Estimates, from a fitted model

# ML-estimated formation enthalpy [eV/atom]; ML-estimated thermal conductivity [W/m·K]; ML-estimated shear modulus [GPa]; ML-estimated Debye temperature θ_D [K]; ML-estimated linear thermal expansion coefficient [10⁻⁶/K]
Co₂.₇Al₀.₃O₄ -1.54 8.9 80 570 9
Nb₅O₄ -1.97 21.8 110 490 7.3
Na2Li14Zr3S14 -1.60 1.54 28 400 22
RuSe (Fm3̄m, #225) -0.26 10.7 55 300 11
Rb7Cd4Cl15 -1.89 0.93 9 180 27
Cu₄P -0.08 24.1 44 290 17
HfAl₂.₇₈Zn₀.₂₂ -0.41 31.3 77 440 13
Cu1.75Cs0.05Se -0.23 0.88 20 220 20